Learned estimates of DFT results (not simulated directly)

When Sc2MnAuC [P4/mmm] is calculated with ML-r2SCAN, the isochoric specific heat at 298 K is 0.303 J/(g K).
We ran ML-r2SCAN on LuAuO3 [Pnma] and found that its isochoric specific heat at 298 K is 0.235 J/(g K).